Estimates, from a fitted model

For each compound: ML-estimated bandgap [electron volts]; ML-estimated Vickers hardness [GPa]; ML-estimated bulk modulus [GPa]; ML-estimated dielectric constant
Zn₀.₇₅Mn₀.₂₅F₂ | 6.77 2.74 97 7.5
AgRhS2 | 1.09 2.36 87 14.6
Ba₃KEu₂.₇Ce₀.₃Si₆O₂₀ | 3.26 7.8 87 10.0
Si₀.₉₉Ge₀.₀₁ | 1.11 9.9 95 11.6
GaAs₀.₅₅Sb₀.₄₅ | 0.79 5.3 66 14.7
BaTa₂O₃(AsO₄)₂ (R-3m) | 3.85 5.7 62 25.7
Ag₂In₂Ti₀.₂Ge₀.₈Se₆ | 1.49 1.93 34.5 11.9
Ca₂H₃I | 3.21 2.58 35.1 10.6
GaAs0.35Sb0.65 | 0.71 5.1 63 15.1
LiGaCl₄ (P2₁/c) | 6.03 0.85 13.3 5.1
CsPr₁.₈Bi₀.₂CuS₄ | 1.64 2.37 48.4 15.8
Rb₂SrSiS₄ | 4.04 1.47 25.2 8.8
Mg0.34Mn0.66GeN2 | 2.69 11.4 160 11.2
K3P3(BS6)2 | 3.18 1.61 17.4 7.9
Sc₀.₇₉Ga₀.₂₁N | 1.98 17.4 203 36.7
V0.94Fe0.06O2 | 0.80 9.4 171 22.4
Pb₀.₃₄Ba₀.₀₆Ca₀.₃Sr₀.₃MoO₄ | 3.54 3.52 73 13.4
SrSiAg₂Se₄ | 1.60 1.61 44.6 12.5
K₃ZrF₇ | 7.91 1.53 29.7 7.2
Y₂BaFeO₅ | 1.93 7.0 126 20.8
W0.97Mo0.03S2 | 2.07 7.0 57 11.2
EuLu₂S₄ | 1.89 3.11 73 14.2
BaTa₂Nb₁.₉₂V₀.₀₈O₁₁ | 3.21 6.9 111 74
Rb0.08K0.92Si | 1.80 1.45 16.7 11.2